Surrogate-model predictions

Task: estimate the ML-hybrid DFT (HSE06) result for interstitial F next to interstitial Mn in 4H-SiC (P63mc) (remark: shallow levels aren't counted).
Answer: charge-state transition level (0/-1) referenced to the VBM 2.62 eV

Task: estimate the ML-hybrid DFT (HSE06) result for the niobium–carbon complex (Nb_Hf–Cᵢ) in monoclinic hafnium(IV) oxide (remark: shallow levels aren't counted).
Answer: charge-state transition level (-1/-2) referenced to the VBM 4.49 eV

Task: estimate the estimated hybrid DFT (HSE06) result for hafnium interstitial migration in bixbyite scandium sesquioxide (q=+2).
Answer: migration barrier 2.16 eV

Q: What does ML-predicted hybrid DFT (HSE06) give for Al on Ge's site next to Au on Ge's site in diamond-cubic Ge (Fd-3m) (remark: shallow levels aren't counted)?
A: The charge-state transition level (-1/-2) under the CBM is 0.28 eV.

Q: What does ML-estimated hybrid DFT (HSE06) give for Ca on Mg's site next to Y on Mg's site in MgO (Fm-3m)?
A: The association energy (EF at midgap, > 0 is attractive) is -0.04 eV.

Task: estimate the surrogate DFT (r2SCAN) result for nitrogen interstitial migration in rutile tin(IV) oxide (q=+2).
Answer: migration barrier 1.14 eV

Q: What does ML-estimated hybrid DFT (HSE06) give for the potassium–lithium complex (K_In–Li_Ga) in indium gallium zinc oxide (P2/m) (long-range-ordered alloy)?
A: The association energy (K_In× + Li_Ga× -> (K_In–Li_Ga)×, > 0 is attractive) is 1.44 eV.

Task: estimate the ML-hybrid DFT (HSE06) result for a carbon atom occupying an oxygen lattice site adjacent to vanadium at an interstitial site in hexagonal lanthanum sesquioxide (remark: shallow levels aren't counted).
Answer: charge-state transition level (-2/-3) referenced to the VBM 5.01 eV

Task: estimate the surrogate hybrid DFT (HSE06) result for Zr migration by the vacancy mechanism in ZnS (F-43m) (zinc-blende, on Zn's site, paired with a vacancy of Zn, charge -2).
Answer: migration barrier 1.66 eV

Q: What does ML-DFT (r2SCAN) give for iron interstitial migration in aluminium nitride (q=+3)?
A: The migration barrier is 2.01 eV.

Q: What does ML-estimated hybrid DFT (HSE06) give for Ni on In's site next to P on As's site in CuAu-I ordered InGaAs2 (P-4m2) (an ordered alloy)?
A: The association energy (Ni_In′ + P_As× -> (Ni_In–P_As)′, > 0 is attractive) is 0.03 eV.

Q: What does estimated hybrid DFT (HSE06) give for P on O's site next to W on Y's site in cubic Y2O3 (Ia-3) (remark: shallow levels aren't counted)?
A: The charge-state transition level (+2/+1) referenced to the VBM is 2.73 eV.

Task: estimate the ML-predicted hybrid DFT (HSE06) result for the indium–silicon complex (In_Zr–Si_Zr) in monoclinic zirconium(IV) oxide (remark: shallow levels aren't counted).
Answer: charge-state transition level (+1/0) referenced to the VBM 0.58 eV

Task: estimate the surrogate hybrid DFT (HSE06) result for the rhenium–tungsten complex (Re_Ga–W_Ga) in gallium monoarsenide (remark: shallow levels aren't counted).
Answer: charge-state transition level (+2/+1) referenced to the VBM 0.44 eV

Q: What does surrogate hybrid DFT (HSE06) give for O on Se's site next to Zr on W's site in 2H-WSe2 (P63/mmc) (remark: shallow levels aren't counted)?
A: The charge-state transition level (-1/-2) referenced to the VBM is 0.62 eV.

Task: estimate the ML-estimated hybrid DFT (HSE06) result for the arsenic–hafnium complex (As_N–Hf_Ga) in gallium mononitride.
Answer: association energy (As_N× + Hf_Ga• -> (As_N–Hf_Ga)•, > 0 is attractive) -0.17 eV

Task: estimate the estimated hybrid DFT (HSE06) result for Mn on Si's site next to Re on Si's site in β-Si3N4 (P63/m).
Answer: association energy (Mn_Si′′ + Re_Si× -> (Mn_Si–Re_Si)′′, > 0 is attractive) 0.75 eV

Task: estimate the ML-hybrid DFT (HSE06) result for the calcium–chlorine complex (Ca_W–Clᵢ) in 2H-tungsten(IV) sulfide (remark: shallow levels aren't counted).
Answer: charge-state transition level (+1/0) referenced to the VBM 0.05 eV

Q: What does ML-predicted hybrid DFT (HSE06) give for the lithium–tungsten complex (Li_Mo–W_Mo) in molybdenite (moly disulfide) (P6₃/mmc)?
A: The association energy (Li_Mo′′ + W_Mo× -> (Li_Mo–W_Mo)′′, > 0 is attractive) is 0.04 eV.

Q: What does surrogate hybrid DFT (HSE06) give for the iron–fluorine complex (Fe_Al–Fᵢ) in sapphire (aluminum(III) oxide)?
A: The association energy (Fe_Al× + Fᵢ′ -> (Fe_Al–Fᵢ)′, > 0 is attractive) is 0.4 eV.

Task: estimate the ML-predicted DFT (r2SCAN) result for C migration by the interstitial mechanism in ZnSe (F-43m) (zinc-blende, charge 0).
Answer: migration barrier 1.03 eV

Q: What does ML-predicted hybrid DFT (HSE06) give for P on Si's site next to interstitial Mn in diamond cubic Si (Fd-3m) (remark: shallow levels aren't counted)?
A: The charge-state transition level (+2/+1) under the CBM is 0.6 eV.

Q: What does ML-estimated hybrid DFT (HSE06) give for the carbon–zinc complex (C_In–Zn_In) in bixbyite diindium trioxide (Ia3̄) (remark: shallow levels aren't counted)?
A: The charge-state transition level (+1/0) referenced to the VBM is 1.07 eV.

Q: What does ML-estimated hybrid DFT (HSE06) give for Ga on B's site next to interstitial Na in cubic BAs (F-43m)?
A: The association energy (EF at midgap, > 0 is attractive) is 0.16 eV.

Q: What does ML-predicted hybrid DFT (HSE06) give for W on In's site next to interstitial Na in zinc-blende InP (F-43m)?
A: The association energy (W_In× + Naᵢ• -> (W_In–Naᵢ)•, > 0 is attractive) is 0.19 eV.

Task: estimate the ML-predicted hybrid DFT (HSE06) result for the germanium–zinc complex (Ge_Ga–Zn_Ga) in monoclinic gallium sesquioxide.
Answer: association energy (Ge_Ga• + Zn_Ga• -> (Ge_Ga–Zn_Ga)••, > 0 is attractive) -0.19 eV

Task: estimate the ML-estimated hybrid DFT (HSE06) result for the tellurium–vacancy complex (Te_O–V_O) in anatase titanium(IV) oxide (remark: shallow levels aren't counted).
Answer: charge-state transition level (+4/+2) referenced to the VBM 1.89 eV

Q: What does ML-hybrid DFT (HSE06) give for the gallium–chromium complex (Ga_Al–Crᵢ) in rhombohedral lanthanum aluminium oxide (R3̄c)?
A: The association energy (Ga_Al× + Crᵢ••• -> (Ga_Al–Crᵢ)•••, > 0 is attractive) is 0.16 eV.

Q: What does ML-estimated hybrid DFT (HSE06) give for the iron–silicon complex (Fe_Al–Si_As) in aluminium arsenide (remark: shallow levels aren't counted)?
A: The charge-state transition level (0/-1) under the CBM is 1.47 eV.

Q: What does ML-hybrid DFT (HSE06) give for the nitrogen–oxygen complex (N_O–Oᵢ) in alpha-quartz silicon(IV) oxide (P3₂21) (remark: shallow levels aren't counted)?
A: The charge-state transition level (-1/-3) referenced to the VBM is 6.1 eV.

Task: estimate the surrogate hybrid DFT (HSE06) result for the lanthanum–nickel complex (La_Be–Ni_Be) in wurtzite beryllium monoxide (P6₃mc).
Answer: association energy (neutral defects, > 0 is attractive) 3.17 eV

Task: estimate the ML-estimated hybrid DFT (HSE06) result for the tantalum–tantalum complex (Ta_Si–Ta_Si) in disilicon dinitride oxide (Cmc2₁).
Answer: association energy (EF at the CBM, > 0 is attractive) 0.6 eV